{"formula": "Sc-Au-Zn compound ScAuZn11", "sg": "No. 12", "xc": "ML-r2SCAN meta-GGA", "Debye temperature (Θ_D) [K]": 334}
{"formula": "CPPt6Si3Zn", "sg": "No. 194", "xc": "ML-r2SCAN meta-GGA", "CIELAB lightness L*": 75.4}
{"formula": "ZnGeF6 (zinc fluorogermanate)", "sg": "No. 148", "xc": "ML-r2SCAN meta-GGA", "electron polaron effective mass [m₀]": 1.12}
{"formula": "amorphous hafnium germanium niobium scandium oxide (Hf0.44Ge0.34Nb0.17Sc0.05O2.06)", "xc": "ML-r2SCAN with HSE06's shift", "remark": "a learned potential made the glass; this method failed a lab check", "RI at 633 nm": 1.981}
{"formula": "Mg-Mo compound Mg2Mo", "sg": "No. 139", "xc": "ML-r2SCAN meta-GGA", "magnon bandwidth [meV]": 346}
{"formula": "lanthanum scandium titanium oxide LaScTi2O7", "sg": "No. 5", "xc": "ML-r2SCAN meta-GGA", "integrated intensity of the strongest infrared absorption band [km/mol]": 2458}
{"formula": "AlCu2GaRh2Si2", "sg": "No. 65", "xc": "ML-r2SCAN meta-GGA", "reflectance at the dip [%]": 45.8}
{"formula": "Ba3GeTi2O9", "sg": "P-3m1", "xc": "ML-r2SCAN+U shifted to the HSE06 gap", "ideal PCE at 0.5 μm absorber thickness (direct transitions only) [%]": 0.0}
{"formula": "lead vanadium tungsten oxide Pb4VWO8", "sg": "No. 216", "xc": "ML-r2SCAN meta-GGA", "highest magnetic moment on any atom [μB]": 0.84}
{"formula": "In0.125Ga0.875As0.6875P0.3125/In0.375Ga0.625As0.0625P0.9375 heterojunction (substrate: GaAs(001))", "xc": "ML-HSE06 with spin–orbit coupling", "predicted E_g(In0.375Ga0.625As0.0625P0.9375) [eV]": 1.90}
{"formula": "Mo-Os-Ir compound MoOsIr2", "sg": "No. 123", "xc": "ML-r2SCAN meta-GGA", "(ρλ)_max (worst transport axis) [×10⁻¹⁶ Ω m²]": 9.0}
{"formula": "Bi2La2O2S3Se", "sg": "No. 6", "xc": "ML-r2SCAN+rVV10 shifted to the HSE06 gap", "index of refraction for c-polarized light (589 nm)": 3.20}
{"formula": "LuTaO4", "sg": "I41/a", "case": "Mg on Lu's site, in the growth that favours it most", "xc": "ML-r2SCAN with HSE06 band edges", "remark": "further charges may be stable", "energy of formation for net charge -1 with the electron chemical potential at the VBM [eV]": 3.22}
{"formula": "titanium molybdenum selenide Ti15MoSe32", "sg": "No. 166", "xc": "ML-r2SCAN meta-GGA", "highest magnetic moment on any atom [μB]": 1.37}
{"formula": "As2CdI5SbSr6", "sg": "No. 2", "xc": "ML-r2SCAN with spin–orbit coupling", "valence-band spin-splitting constant [eV Å]": 0.0000}
{"formula": "ordered In0.4Al0.6As", "sg": "No. 44", "case": "interstitial hydrogen (H_i)", "xc": "ML-HSE06 hybrid DFT", "remark": "further charges may be stable", "acceptor level (0/−1) below E_c [eV]": 0.92}
{"formula": "Y-Al compound YAl15", "sg": "No. 8", "xc": "ML-r2SCAN meta-GGA", "E_coh [eV/atom]": 3.66}
{"formula": "As2Ba2Fe2O", "sg": "No. 12", "xc": "ML-r2SCAN shifted to the HSE06 gap", "long-wavelength refractive index": 3.15}
{"formula": "TlAgSr2Cl6", "sg": "R3", "xc": "ML-r2SCAN with spin–orbit coupling", "spin-splitting strength α in the conduction band [eV Å]": 0.1183}
{"formula": "Cu3PaSe4", "sg": "P-43m", "xc": "ML-HSE06 hybrid DFT", "predicted smallest direct band-gap energy E_g,dir [eV]": 2.07}
{"formula": "cesium lead gold antimonide Cs3Pb2AuSb2", "sg": "No. 166", "xc": "ML-r2SCAN+rVV10 shifted to the HSE06 gap", "real part of the refractive index at 589 nm with the electric field perpendicular to c": 4.10}
{"formula": "HoNiGe2", "sg": "Cmcm", "xc": "ML-r2SCAN meta-GGA", "maximum Drude plasma frequency [eV]": 5.24}
{"formula": "tungsten chromium cobalt boride W4CrCo6B", "sg": "No. 14", "xc": "ML-r2SCAN meta-GGA", "average imaginary part of the interband relative permittivity (800–2500 nm)": 58.1}
{"formula": "potassium yttrium cadmium iodide KYCdI6", "sg": "No. 163", "xc": "ML-r2SCAN with spin–orbit coupling", "r2SCAN E_g w/ SOC [eV]": 2.86}
{"formula": "strontium nickel silicide SrNiSi", "sg": "No. 14", "xc": "ML-r2SCAN meta-GGA", "single-crystal elastic constant C44 [GPa]": 39.9}
{"formula": "LaAgOSe", "sg": "P4/nmm", "case": "V on Ag's site", "xc": "ML-r2SCAN, against HSE06's band edges", "distance of the deepest charge transition level from the closer band edge [eV]": 0.77}
{"formula": "ordered Se0.5S2.5V", "sg": "No. 12", "xc": "ML-r2SCAN meta-GGA", "largest sphere-integrated spin magnetisation [μB]": 0.77}
{"formula": "barium manganese nitride Ba3MnN4", "sg": "No. 61", "xc": "ML-r2SCAN meta-GGA", "R at λ = 550 nm [%]": 24.7}
{"formula": "cesium molybdenum oxide Cs3Mo2O8", "sg": "No. 12", "xc": "ML-r2SCAN+U", "highest magnetic moment on any atom [μB]": 0.46}
{"formula": "Ba3Ga3Mg8Rh3Sc2Zn22", "sg": "No. 160", "xc": "ML-r2SCAN meta-GGA", "CIELAB lightness L*": 82.7}
{"formula": "strontium chromium nitride Sr2CrN3", "sg": "No. 2", "case": "(10-1) facet", "xc": "ML-r2SCAN meta-GGA", "predicted electronic band gap of the surface [eV]": 0.60}
{"formula": "PSnTe4", "sg": "No. 12", "xc": "ML-r2SCAN+rVV10", "DFT+SOC formation energy [eV/atom]": 0.02}